Predictions of a model fitted to DFT for known or invented materials (not simulated directly):

[ML-HSE06] MgPdPt2S6 (Cmmm), S vacancy (remark: further charges may be stable): transition level above valence band (0/-1) = 0.84 eV
[ML-r2SCAN+rVV10 with HSE06 band edges] BeZnCd2Te4 (C2/m), Cr on Be's site (remark: further charges may be stable): transition level above valence band (0/-1) = 1.25 eV